Calculated results with some random noise added

approximate HSE06 gives the F_O-O_i complex in polar orthorhombic HfO2 (Pca21) (remark: F_O–O_i(-1) has rearranged away from the named sites; the host may rearrange around F_O–O_i(-3)) a -1/-3 ionization level above the VBM of 5.56 eV.

approximate HSE06 gives the first-neighbour pair formed by an empty C lattice site and one Al atom in place of a host C atom in diamond a binding energy of the neutral pair of 7.78 eV.

approximate HSE06 gives substitutional phosphorus on the silicon sublattice paired with a carbon vacancy in 3C-SiC a binding energy associated with P_Si(+1) + v_C(0) + e⁻ → P_Si–v_C(0) of 0.72 eV.

approximate HSE06 gives a hydrogen interstitial beside zinc at a tin site in rutile SnO2 a transition level for 0/-1 relative to the VBM of 1.04 eV.

approximate HSE06 predicts that one Al atom in place of a host Ti atom next to substitutional Nb on the Ti site in rutile TiO2 (remark: sensitive to the host's soft mode) has a charge-conserving binding energy for Al_Ti(0) + Nb_Ti(+1) → Al_Ti–Nb_Ti(+1) of -0.04 eV.

approximate HSE06 predicts that N at a site normally held by O paired with the H_i defect at nearest-neighbour distance in θ-Al2O3 has a +2/0 level, VBM-referenced of 0.86 eV.

approximate HSE06 predicts that Sb occupying one Ge site and the H_i defect side by side in diamond-cubic Ge (Fd-3m) has a binding energy of the neutral pair of 1.72 eV.

approximate HSE06 gives a N_i interstitial beside an extra, interstitial N atom in wurtzite AlN (P63mc) a charge-neutral pair binding energy of 1.7 eV.